Estimates for ideal, clean interfaces

With estimated r2SCAN+rVV10, we obtain for the Nb-ended NbB2(0001) (aluminium diboride structure)/Zr(0001) interface (remark: this method has passed no lab check, and failed one on pairs that react) a reversible work per unit area to separate the interface into two free surfaces of 4.58 J/m^2.
With estimated r2SCAN+rVV10, we obtain for Fm-3m NdTe(100) on I4/mmm Ca4Sb2O(001) (remark: this method failed a lab check: work of separation) a work per unit area to separate the interface into two free surfaces of 1.08 J/m^2.